Machine-learning estimates, not calculations

When interstitially diffusing Re with charge +2 in ZrO2 (space group P21/c) (monoclinic) is calculated with ML-r2SCAN, the migration energy is 3.1 eV.
We ran ML-r2SCAN on N_int with charge +3 in SiC (3C) and found that its migration enthalpy is 2.82 eV.